# Approximate values from a learned model for known or invented materials (not simulated directly)

At the ML-r²SCAN level, Zr$_7$Dy$_8$O$_{24}$ (I4mm) shows a volume of 13.4 Å³ per atom.